Surrogate-model predictions

Calculations on a complex of As substituting for C and a C atom at an interstitial site in 4H-SiC [P63mc] with ML-HSE06 (remark: shallow levels aren't counted) yield a ε(+3/+2) above the valence band maximum of 0.54 eV.
Calculations on Ba on Zr's site next to In on Zr's site in m-ZrO2 with ML-estimated HSE06 (remark: shallow levels aren't counted) yield a ε(-1/-3) − E_V of 2.05 eV.
With ML-HSE06, we obtain for the Lu_Hf-N_O pair in monoclinic HfO2 (remark: shallow levels aren't counted) a transition level for +3/+2 relative to the VBM of 1.52 eV.
Calculations on the Ni interstitial as a nearest neighbour of Si occupying one O site in θ-Al2O3 with ML-estimated HSE06 (remark: shallow levels aren't counted) yield a transition level above valence band (-1/-2) of 5.25 eV.
Calculations on a Sb_Si substitution beside a Lu_Si substitution in alpha-quartz SiO2 [P3221] with ML-predicted HSE06 (remark: shallow levels aren't counted) yield a 0/-1 ionization level above the VBM of 5.66 eV.
Calculations on Ga on Si's site next to Sc on Si's site in silicon with estimated HSE06 (remark: shallow levels aren't counted) yield a +1/0 charge-state transition energy above the VBM of 0.12 eV.